Learned estimates of DFT results:

With ML-r²SCAN, we obtain for SrLa2Ga6 in P6/mmm, hexagonal an enthalpy of formation of -0.73 eV/atom.